# A fitted model's guesses for possibly hypothetical materials

According to ML-r²SCAN+rVV10 with HSE06 band edges, tetragonal SnO₂(110) covered by trirutile-type MgTa₂O₆(100) has a conduction band step from SnO₂ to MgTa₂O₆ of 1.76 eV.
At the ML-DFT (r2SCAN) level, SrBe3S4 [Cmmm] (at 300 K) shows a 90% thermal conductivity accumulation frequency of 333 cm^-1.
At the ML-r²SCAN+rVV10 shifted to the HSE06 gap level, orthorhombic FeCdSe₂ [Pnma] shows an α_dir(589 nm) of 0.5 per μm.
At the ML-DFT (r2SCAN) level, BaCoTeP [P4/nmm] shows a shear-wave speed cs of 2.23 km/s.